Estimated by a model fitted to DFT

ML-HSE gives As on Si's site next to Na on Si's site in alpha-quartz SiO2 [P3221] an E_bind ((As_Si-Na_Si)′′ from As_Si^{•} + Na_Si′′′, > 0 is attractive) of 3.37 eV.
ML-HSE predicts that the (Mn_Ga–Mo_Ga) defect complex in hexagonal gallium(III) nitride has an E_bind (neutral pair from neutral constituents, > 0 is attractive) of 1.63 eV.
ML-predicted HSE predicts that Cl on C's site next to interstitial Mn in 3C-SiC [F-43m] has an E_bind ((Cl_C-Mn_i)^{×} from Cl_C^{•} + Mn_i^{×} + e⁻, > 0 is attractive) of 1.01 eV.
estimated HSE gives the (Fe_Hf–La_Hf) defect complex in monoclinic hafnium dioxide [P2_1/c, no. 14] an E_bind ((Fe_Hf-La_Hf)^{×} from Fe_Hf^{•} + La_Hf′, > 0 is attractive) of 0.84 eV.